Estimates, from a fitted model

For each compound: ML-estimated formation enthalpy [eV/at.]; ML-estimated heat conductivity [W/m·K]; ML-estimated bulk modulus [GPa]; ML-estimated θ_D [K]; ML-estimated melting point [K]
Ta4.4Co8.6 | -0.21, 12.9, 250, 385, 2000
Y2CuPbO5 | -2.61, 2.42, 110, 366, 1900
MnSeS3 | -0.44, 2.26, 36, 262, 780
YPd | -0.86, 47.6, 90, 244, 1700
Mo(IO)2 | -1.17, 1.74, 22, 171, 740
KCo5Te6O18 | -1.29, 1.60, 49, 296, 1100
tetragonal N2In5 [P4/mbm] | 0.08, 8.0, 65, 239, 790
Rb2Sc2B4Cl2O9 | -2.88, 3.02, 49, 384, 1400